Machine-learning estimates, not calculations

surrogate HSE06 gives a complex of indium at a silicon site and a sodium atom occupying a germanium site in zinc-blende SiGe in F-43m (an ordered alloy) a stabilization energy of the pair in In_Si(-1) + Na_Ge(+1) + h⁺ → In_Si–Na_Ge(+1) of 1 eV.
ML-HSE06 predicts that substitutional N on the Se site directly beside Hf at a site normally held by W in 2H-WSe2 has a pair binding energy for a Fermi level at the valence band's top of 0.47 eV.